Rough figures, taken from calculations and perturbed at random

Formula; Symmetry; System; Method; Remark; Result
diamond; -; Be occupying one C site next to interstitial H; approximate HSE06; -; binding energy (attraction positive) for Be_C(-1) + H_i(+1) → Be_C–H_i(0) 3.48 eV
rutile SnO2; -; substitutional Zn on the Sn sublattice beside an In atom occupying a Sn site; approximate HSE06; -; binding energy (positive if they attract) (In_Sn(-1) + Zn_Sn(-1) → In_Sn–Zn_Sn(-2)) -0.33 eV
cubic InP; F-43m; C_P-H_i complex; approximate HSE06; -; binding energy (positive if they attract) (between neutral defects) 2.91 eV
Hf0.5Zr0.5O2 in hafnia's polar orthorhombic form, with Hf and Zr in alternate (001) planes; -; F on O's site next to a vacancy of Hf; approximate HSE06; "the host may rearrange around F_O–v_Hf(0); F_O–v_Hf can rearrange into a lower defect"; transition level below conduction band (0/-3) 4.29 eV
bixbyite Sc2O3; -; Al_Sc–V_Sc complex carrying total charge -3; approximate r2SCAN; -; activation energy for migration (in all three dimensions) 1.89 eV
3C-SiC; -; Al_Si-V_C complex; approximate HSE06; Al_Si(0) may not be converged; E_B (neutral) 3.4 eV
anatase TiO2; -; Al_Ti-H_i complex; approximate HSE06; -; binding energy, neutral complex from neutral partners 2.87 eV
A-type La2O3; -; complex of F replacing an O atom and Hf replacing a La atom; approximate HSE06; -; transition level above valence band (-1/-2) 5.34 eV
bulk hexagonal BN; -; Al at a site normally held by B in the first coordination shell of substitutional C on the N site; approximate HSE06; -; location of ε(0/-1) above the valence band edge 2.7 eV
wurtzite GaN; -; Fe_Ga-N_i pair; approximate HSE06; -; 0/-1 thermodynamic level below the CBM 0.25 eV
ZB GaAs; -; Mg_Ga-S_As pair; approximate HSE06; -; neutral complex dissociation energy 2.58 eV
ZrSiO4; -; Br interstitial, q = -1, zircon-type; approximate HSE06; In r2SCAN a form with the displaced host atom further from the guest, or the host further rearranged, lies up to 1.1 eV below the lowest compact form; migration enthalpy (along [0 0 1]) 0.32 eV